Values estimated by a neural network for known or invented materials.

Calculations on Al4Ge3O12 in C2/m (temperature: 300) with ML-r2SCAN yield an average LTC at 300 K excluding isotope scattering, from r2SCAN Boltzmann transport calculations of 24 W/m·K.